Calculated results with some random noise added

{"compound": "monoclinic HfO2", "system": "yttrium on the hafnium site paired with strontium on the hafnium site", "method": "approximate HSE06", "binding energy (positive if they attract) (Sr_Hf(-2) + Y_Hf(-1) → Sr_Hf–Y_Hf(-3)) [eV]": -0.8}